Predictions of a model fitted to DFT for known or invented materials (not calculations)

Calculations on nickel substituting for tantalum (Ni_{Ta}) in CsTaB2O6 (Pmn21, No. 31) with ML-r2SCAN with HSE06 band edges (remark: further charges may be stable) yield a transition level below conduction band (0/-1) of 3.6 eV.
Calculations on Rb3Sr3IO8 (R-3m) with ML-r²SCAN yield a formation energy with spin-orbit coupling of -1.9 eV/atom.